Machine-learning estimates, not calculations

SiC, +1 state of Ti interstitial, 4H
functional: ML-r2SCAN
migration barrier: 3.03 eV

Al (Fm-3m), copper hopping via vacancies, fcc, on Al's site, paired with a vacancy of Al
functional: ML-r2SCAN
activation energy for migration: 0.77 eV

monoclinic ZrO2, diffusing B interstitials in charge state -1
functional: ML-estimated HSE06
hopping barrier for long-range diffusion: 1.89 eV

hexagonal La2O3, interstitially diffusing S in the 0 charge state
functional: estimated r2SCAN
migration barrier: 0.89 eV